Please note that all values here are machine-learned estimates of the indicated method's results, not actual calculations or measurements. Some random noise has been added.

When a complex of an interstitial B atom and In-site P in monoclinic InGaZnO<sub>4</sub> (IGZO) (P2/m, atomically ordered alloy) is treated with surrogate HSE06, the binding energy (positive if they attract) (between neutral defects) is about 2.1 eV.
The short answer is that the surrogate r2SCAN best-site segregation energy for C on a host lattice site at the junction of TaNi3 (relaxed from COD 1522612) and silicon(001) (remark: an idealized interface) is 0.1 eV.
The value we adopt for the surrogate r2SCAN bulk-to-interface transfer energy (dopant energy at the best interface site minus that in the semiconductor) of the Se_Ge substitutional defect at the junction of Ir2Si and germanium(001) (remark: an idealized interface) is -1.53 eV.
In this work, the interfacial segregation energy for interstitial B at the junction of ZrW2 and silicon(001) (remark: an idealized interface) at the surrogate r2SCAN level is about -3.5 eV.
Note that the surrogate HSE06 neutral-pair binding energy (positive when the pair is more stable than its separate neutral parts) for the F-on-S substitution next to Bi on the S sublattice in 1L-MoS2 is about 1.03 eV.
For a system consisting of aluminum(111) deposited over O at an areal density of 5.4 nm^-2 on Ti-terminated titanium diboride (0001) (remark: not checked against measurements), the surrogate r2SCAN work of separation is 2.4 J/m².
Surrogate r2SCAN | substitutional P placed at the yttrium monosilicide (CrB type)-on-germanium(110) interface (remark: an idealized interface) | interfacial segregation energy | about -1.15 eV
Applied to the Bi–Hf complex (Bi_O–Hfᵢ) in α-quartz germanium oxide, surrogate HSE06 gives the binding energy (positive if they attract) (between neutral defects) as 0.99 eV.
Based on surrogate HSE06, the pair binding strength (energy by which the neutral pair lies below its separate neutral constituents) for an added Ni atom on top of the layer next to In occupying one Te site in 1L-MoTe2 is estimated at 1.5 eV.
Estimated relaxed separation energy per unit area for nickel monoaluminide (110) deposited over 1/3 ML of Ti on nickel monosilicide (111) (remark: this method has passed no lab check, and failed one on pairs that react) (surrogate r2SCAN+rVV10): 2.7 J/m².
The surrogate HSE06 functional places the Eb (neutral defects, energy cost of separating the pair) for the v_B-Au_B complex in h-boron nitride (P6_3/mmc, no. 194) at 5.5 eV.
The surrogate HSE06 binding energy Eb for neutral pair from neutral constituents (positive if bound) for In on Ge's site next to interstitial Pd in diamond-cubic Ge (Fd-3m) is 0.95 eV.
Within surrogate r2SCAN, the interfacial segregation energy (energy at the preferred interface site, taking the semiconductor interior as zero) for a single Sn atom replacing Si at the interface of SiGe(001) with an overlayer of ruthenium (hcp) (remark: an idealized interface) comes to about 0.2 eV.
Checked the surrogate HSE06 trap binding energy (last interstitial only, all species neutral, positive if trapped) for the Na interstitial trapped by the Zn4V complex in Si-I and got about 2.88 eV.
